Within ML-HSE, a F_O center in Cs3IO5 in Cmcm (remark: further charges may be stable) is found to have an acceptor ionization energy (1-/0) of 2.40 eV.
AgCuZn2AlO5 in P2_1/c was studied in ML-r²SCAN0, where its ε∞ equals 3.88.
In0.5Ga0.5As/Si0.8125Ge0.1875 on Ge(001) was studied in ML-HSE06+SOC (remark: this method failed a lab check), where its Ec(Si0.8125Ge0.1875) - Ec(In0.5Ga0.5As) equals -0.20 eV.
the InxAl1−xP (x = 0.0625)/Al0.25Ga0.75As0.125Sb0.875 heterojunction (substrate: GaAs(001)) was studied in ML-HSE06+SOC (remark: this method failed a lab check), where its Ev(In0.0625Al0.9375P) - Ev(Al0.25Ga0.75As0.125Sb0.875) equals -1.77 eV.
Within ML-r²SCAN+rVV10, Ge4AsTe5 in Immm is found to have an estimated bandgap of 0.00 eV.
the Hg7Sn4Ge7Sb2Te8(2 1 0) surface in Fm-3m was studied in ML-r²SCAN, where its work function φ equals 4.52 eV.
Li2NiBO4 in I-4m2 was studied in ML-r²SCAN+U and HSE06, where its static dielectric constant equals 12.0.
the GaIr3La2Ge4(0 0 1) surface in P-4m2 was studied in ML-r²SCAN, where its surface energy per unit area equals 1.33 J/m².
P6/mmm LaGa2 (0001) on Pm-3m PbTiO3 (100) was studied in ML-r²SCAN+rVV10 with HSE06 band edges (remark: this method failed a lab check), where its n-type Schottky barrier equals -0.02 eV.
the AlOBr homobilayer was studied in ML-r²SCAN+rVV10 (remark: this method failed a lab check), where its W_sep equals 0.224 J/m².
Within ML-r²SCAN0, Cs3Tl3Ge3BiF22 in C2/c is found to have a static dielectric constant of 9.6.
Ag4BaSb2Si in P4/mmm was studied in ML-r²SCAN, where its shear modulus equals 20.9 GPa.
Within ML-r²SCAN, the Pd7V2Te2(1 1 1) surface in Amm2 is found to have an OOH adsorption energy (r2SCAN) of 2.98 eV.
MnAgP2O7 in P2_1/c was studied in ML-r²SCAN+U, where its shear modulus equals 38.3 GPa.
Zn3PtNb2 in P6_3/mmc was studied in ML-r²SCAN, where its estimated bandgap equals 0.00 eV.
Au (001)/BaO (110) was studied in ML-r²SCAN+rVV10 with HSE06 band edges, where its n-type Schottky barrier equals 1.62 eV.